BaV2Po2 (space group I4/mmm, No. 139)
functional: ML-r2SCAN
visible transmittance T_vis at a film thickness of 10 nm: 45.9 %

Ir4InSb6 (space group I-42m)
functional: ML-r2SCAN
visible transmittance T_vis at a film thickness of 10 nm: 25.8 %